Properties predicted by machine learning for known or invented materials

Calculations on Hf(0001) in contact with litharge-type PbO(001) with ML-r2SCAN+rVV10 with HSE06 band edges yield a ΦBn of 0.49 eV.